Predictions of a model fitted to DFT.

We ran ML-r2SCAN+rVV10 with HSE06 band edges on a BaSnF6(11-20)/K3P(10-10) stack and found that its valence band offset E_v(BaSnF6) − E_v(K3P) is -6.95 eV.
We ran ML-r2SCAN, with HSE06's ε∞ on rhombohedral Lu6IrO12 (#148) and found that its static k value is 19.3.
We ran ML-r2SCAN with HSE06 band edges on a molybdenum-on-vanadium substitution in monoclinic zinc pyrovanadate (#15) (remark: further charges may be stable) and found that its trap level E_t − E_v (0/+) is 3.10 eV.
We ran ML-r2SCAN on Fe44Ni32Si11P13 glass (remark: a learned potential made the glass) and found that its mass density is 7.31 g/cm3.
We ran ML-r2SCAN on cubic HfTi7NbIn2Cu (#216) and found that its plasma frequency ω_p is 1.80 eV.
When a neutral oxygen monovacancy in orthorhombic BaSr7As16O48 (#31) (O-rich chemical potentials) is calculated with ML-r2SCAN, the defect formation enthalpy ΔH_f is 1.38 eV.
We ran ML-r2SCAN+rVV10 on the thortveitite-structured Sc2Si2O7(110)/Cr(110) interface (remark: this method failed a lab check) and found that its reversible work per unit area to separate the interface into two free surfaces is 1.52 J/m^2.
When the orthorhombic perovskite-structured LaInO3(100)/W(110) interface is calculated with ML-r2SCAN+rVV10 with HSE06 band edges, the barrier height Φ_Bn is 0.82 eV.
We ran ML-r2SCAN+rVV10 on monoclinic Zn7Si7Ag14SeS35 (#14) (calculated at 300 K) and found that its isotope-pure lattice thermal conductivity (LTC) is 0.48 W/mK.
When the rock salt-structured BaO(001)/Ag(111) interface is calculated with ML-r2SCAN+rVV10 (remark: this method failed a lab check), the reversible work per unit area to separate the interface into two free surfaces is 0.65 J/m^2.
When Co(0001) on HfO2(101) (tetragonal zirconia structure) is calculated with ML-r2SCAN+rVV10 (remark: this method failed a lab check), the reversible work per unit area to separate the interface into two free surfaces is 1.33 J/m^2.
We ran ML-PBEsol on a neutral lanthanum monovacancy in orthorhombic LaAgC2 (#63) (La-rich chemical potentials) and found that its defect formation enthalpy ΔH_f is 4.06 eV.
We ran ML-r2SCAN on a neutral aluminum monovacancy in orthorhombic Fe4ZnAl3 (#47) (Al-rich chemical potentials) and found that its defect formation enthalpy ΔH_f is 2.17 eV.
When tetragonal Lu12Al5B15O48 (#117) is calculated with ML-r2SCAN, the estimated bandgap energy is 5.70 eV.
When Sr vacancy in KSrVSe4 (P21/m) (in the growth that favours it most) is calculated with ML-r2SCAN+rVV10 with HSE06 band edges (remark: further charges may be stable), the E_form (E_F at midgap) is 1.13 eV.
When TlLaSeS (R3m) is calculated with ML-r2SCAN+rVV10, the compression modulus is 39.2 GPa.
We ran ML-r2SCAN+rVV10 with HSE06 band edges on I4/mmm TiAl3(101) on F-43m ZnS(110) (remark: this method failed a lab check) and found that its barrier height Φ_Bn is 1.09 eV.
We ran ML-r2SCAN on a (31-1)-oriented monoclinic C6H14O surface (#12) and found that its ionisation energy is 5.87 eV.
We ran ML-r2SCAN on amorphous B58Te42 oxynitride with 26% N (remark: a learned potential made the glass) and found that its low-frequency dielectric constant is 11.2.
When SrHf0.25Ge0.75O3/NaSbO3 (substrate: SrTiO3(001)) is calculated with an ML model of a dielectric-dependent hybrid with spin–orbit coupling (remark: this method failed a lab check), the valence band offset E_v(SrHf0.25Ge0.75O3) − E_v(NaSbO3) is 0.79 eV.
When monoclinic K2RaCa2O4 (#12) is calculated with ML-r2SCAN, the effective mass (holes) is 5.1 m_0.
When tetragonal La2Pt2Ca (#127) is calculated with ML-r2SCAN, the plasma frequency ω_p is 3.14 eV.
We ran ML-r2SCAN on a (150)-oriented orthorhombic V4TcRu surface (#65) and found that its surface energy is 3.38 J/m^2.
When hydrogen in an interstitial position in cubic Ba2HfSnO6 (#225) is calculated with an ML model of the study of a defect (r2SCAN, against HSE06's band edges, with one trapped carrier's self-interaction removed) (remark: further charges may be stable), the defect formation energy for a midgap Fermi level, minimized over the allowed atomic chemical potentials is 1.49 eV.
When a Ge2Sb2Te5(0001)/RbTmO2(10-14) stack, fit 2 is calculated with ML-r2SCAN+rVV10 with HSE06 band edges (remark: 4f levels left out), the valence band offset E_v(Ge2Sb2Te5) − E_v(RbTmO2) is 0.88 eV.
We ran ML-r2SCAN+rVV10 on bilayer Lu2Se5 (remark: this method failed a lab check) and found that its energy per unit area required to separate the layers is 0.392 J/m^2.
We ran an ML model of a dielectric-dependent hybrid with spin–orbit coupling on K0.5Ag0.5NbO3/SrTiO3 on KTa0.75Nb0.25O3(001) (remark: this method failed a lab check) and found that its conduction band offset E_c(SrTiO3) − E_c(K0.5Ag0.5NbO3) is 0.57 eV.
When Fm-3m CoSi2(111) on P-4m2 InGaAs2(100) [zincblende (110)] is calculated with ML-r2SCAN+rVV10 with HSE06 band edges (remark: this method failed a lab check), the barrier height Φ_Bn is -0.10 eV.
We ran ML-r2SCAN+D3 on amorphous Ge10Sb9S81 (remark: a learned potential made the glass) and found that its estimated E_gap (excl. tail states) is 2.05 eV.
We ran ML-r2SCAN+U on trigonal CaUZrO6 (#163) and found that its estimated bandgap energy is 2.65 eV.
When Zn vacancy in Zn3Be2O5 (C2) is calculated with ML-r2SCAN with HSE06 band edges (remark: further charges may be stable), the trap level E_t − E_v (0/+) is 0.62 eV.
We ran ML-r2SCAN on amorphous Ti62Sc24La14 oxide (remark: a learned potential made the glass) and found that its low-frequency dielectric constant is 27.1.